According to ML-r²SCAN, rhombohedral YAgSc4S8 [R3m] has a maximum longitudinal piezoelectric stress coefficient of 0.13 C/m2. At the ML-r²SCAN level, orthorhombic Ba7SiB21H7O44 [P2_12_12] shows a maximum longitudinal piezoelectric stress coefficient of 0.15 C/m2. At the ML-r2SCAN+rVV10 and r2SCAN level, tetragonal SrMn2AsP [I4mm] shows a maximum longitudinal piezoelectric stress coefficient of 0.29 C/m2. At the ML-r2SCAN+rVV10 and r2SCAN level, Ag3NbSe4 [P-43m] shows a maximum longitudinal piezoelectric stress coefficient of 0.07 C/m2. At the ML-r²SCAN level, orthorhombic Sr3PaAlSi2O8 [P2_12_12] shows a maximum longitudinal piezoelectric stress coefficient of 0.20 C/m2. According to ML-r2SCAN+rVV10 and r2SCAN, K2Ga2Te3O [C2] has a maximum longitudinal piezoelectric stress coefficient of 0.27 C/m2. According to ML-r2SCAN+rVV10 and r2SCAN, GdCsTe2 [P-421m] has a maximum longitudinal piezoelectric stress coefficient of 0.10 C/m2. At the ML-r²SCAN level, rhombohedral ZrNi2ScO6 [R3] shows a maximum longitudinal piezoelectric stress coefficient of 1.37 C/m2. At the ML-r²SCAN level, monoclinic Co2MoO4(SeO3) [P2_1] shows a maximum longitudinal piezoelectric stress coefficient of 0.47 C/m2. At the ML-r²SCAN level, tetragonal Ba2IrO5 [I4mm] shows a maximum longitudinal piezoelectric stress coefficient of 0.90 C/m2. At the ML-r²SCAN level, Sr2SnGeP4 [I-4] shows a maximum longitudinal piezoelectric stress coefficient of 1.16 C/m2. At the ML-r2SCAN+rVV10 and r2SCAN level, tetragonal Ba4As2Te [I-42d] shows a maximum longitudinal piezoelectric stress coefficient of 0.18 C/m2. At the ML-r²SCAN level, MgAlPO [R3m] shows a maximum longitudinal piezoelectric stress coefficient of 0.61 C/m2. According to ML-r2SCAN+rVV10 and PBEsol+U, CdMnIn4S8 [Cm] has a maximum longitudinal piezoelectric stress coefficient of 0.48 C/m2. According to ML-r²SCAN, monoclinic SrMg2Ga2N4 [Cm] has a maximum longitudinal piezoelectric stress coefficient of 0.73 C/m2. According to ML-r2SCAN+rVV10 and r2SCAN, Ga2Ag2Te7W3Se3 [C2] has a maximum longitudinal piezoelectric stress coefficient of 0.10 C/m2. At the ML-r2SCAN+rVV10 and r2SCAN level, monoclinic Li2Ga2Te3Se [C2] shows a maximum longitudinal piezoelectric stress coefficient of 0.10 C/m2. According to ML-r²SCAN, ScGe2TaO8 [I-4m2] has a maximum longitudinal piezoelectric stress coefficient of 0.50 C/m2. At the ML-r²SCAN level, orthorhombic Ca2LaInO5 [Cmc2_1] shows a maximum longitudinal piezoelectric stress coefficient of 1.00 C/m2. According to ML-r²SCAN, Ba4Sr2Nb3O15 [C2221] has a maximum longitudinal piezoelectric stress coefficient of 0.20 C/m2. At the ML-r²SCAN level, orthorhombic Ca2SnGeN4 [Pmn2_1] shows a maximum longitudinal piezoelectric stress coefficient of 1.56 C/m2. At the ML-r²SCAN level, monoclinic BaZn3O4 [Cm] shows a maximum longitudinal piezoelectric stress coefficient of 1.18 C/m2. At the ML-r²SCAN level, tetragonal ScGe2PO8 [I-4m2] shows a maximum longitudinal piezoelectric stress coefficient of 0.35 C/m2. At the ML-r2SCAN+rVV10 and r2SCAN level, tetragonal Zn4BeTe5 [I-4] shows a maximum longitudinal piezoelectric stress coefficient of 0.07 C/m2. According to ML-r²SCAN, monoclinic YAl2N3 [Cm] has a maximum longitudinal piezoelectric stress coefficient of 1.89 C/m2. According to ML-r²SCAN, LiGaRh4O8 [F-43m] has a maximum longitudinal piezoelectric stress coefficient of 0.08 C/m2. At the ML-r2SCAN+rVV10 and r2SCAN level, monoclinic AgMgAlSe3 [Cm] shows a maximum longitudinal piezoelectric stress coefficient of 0.26 C/m2. At the ML-r²SCAN level, monoclinic C19H15NOS2 [P2_1] shows a maximum longitudinal piezoelectric stress coefficient of 0.09 C/m2. According to ML-r²SCAN, orthorhombic BaAl4S7 [Pmn2_1] has a maximum longitudinal piezoelectric stress coefficient of 0.33 C/m2. At the ML-r2SCAN and PBEsol+U level, monoclinic LiAgMgSiS4 [Pc] shows a maximum longitudinal piezoelectric stress coefficient of 0.31 C/m2. According to ML-r2SCAN and HSE06, hexagonal Ba3InCrIrO9 [P6_3mc] has a maximum longitudinal piezoelectric stress coefficient of 0.37 C/m2. According to ML-r²SCAN, orthorhombic Mg4Sn3O10 [Imm2] has a maximum longitudinal piezoelectric stress coefficient of 0.50 C/m2.